Q: What does ML-r²SCAN+rVV10 give for Cu6TaNbSe8 (space group P-4m2)?
A: The frequency of the uppermost LO branch as q → 0 is 318 1/cm.

Task: estimate the ML-r²SCAN+rVV10 result for I-4 ZnIn2Se4(001) deposited on I-4 Ag2ZnSnS4(100), fit 2.
Answer: shortest nearest-neighbour distance across the interface 2.4 Å

Q: What does ML-r²SCAN+rVV10 give for Cs3Rb2Ac5Zn5Te15 (space group Pmc21)?
A: The elastic stiffness C13 is 17 GPa.

Q: What does ML-DFT (r2SCAN) give for CaLa2Cu6Ge3Pt2Au (space group P-4m2)?
A: The ρ_0 × λ is 17 ×10⁻¹⁶ Ω m².